formula & space group & case & theory & remark & result \\
\hline
Sr₄Se₃Te & #13 & - & ML-r²SCAN+rVV10 & without LO-TO splitting & highest zone-center phonon frequency 173 cm⁻¹ \\
Ca₃Zn₃W₂O₁₂ & #230 & - & ML-r²SCAN, quasi-harmonic to first order & - & mean linear thermal expansion at 300 K by r2SCAN 9.0 10⁻⁶/K \\
amorphous Hf₀.₆₅Zr₀.₂₁Ti₀.₁₄O₂ & - & - & ML-r²SCAN with HSE06's shift & a learned potential made the glass; this method failed a lab check & predicted Tauc gap 4.40 eV \\
C₆H₄Au₂Br₆N₂S₂ & #15 & - & ML-r²SCAN+rVV10 & - & mean electron effective mass 3.2 electron masses \\
monolayer ZrS2 on RhTe2 & - & - & ML-r²SCAN+rVV10 with HSE06 band edges & this method failed a lab check & electron barrier 0.31 eV \\
PdZrO₄ & #65 & - & ML-HSE & - & predicted band gap 1.38 eV \\
ScGa₂N₃ & #36 & - & ML-r²SCAN & - & predicted band gap 2.89 eV \\
(1 0 2)-oriented Ca₂ScTi₂TaO₁₀ surface & #57 & - & ML-r²SCAN & - & ionization potential 6.22 eV \\
cadmium diarsenide (100)/indium germanate (111) heterojunction & - & - & ML-r²SCAN+rVV10 with HSE06 band edges & - & valence offset (film less substrate) 3.19 eV \\
(0 1 5)-oriented Mo₃B₄ surface & #71 & - & ML-r²SCAN & - & work function 4.69 eV \\
monolayer ZrSe2 on Ir(100) & - & - & ML-r²SCAN+rVV10 & - & unrelaxed work of separation 1.80 J/m² \\
(011̄2)-oriented LuTaV₂O₆ surface & #146 & from the bulk band edges & ML-r²SCAN+U & - & ionization potential 3.53 eV \\